orthorhombic NiGeZn in Imma, No. 74; ML-DFT (r2SCAN); spectral reflectance R(λ) at 550 nm: 54 %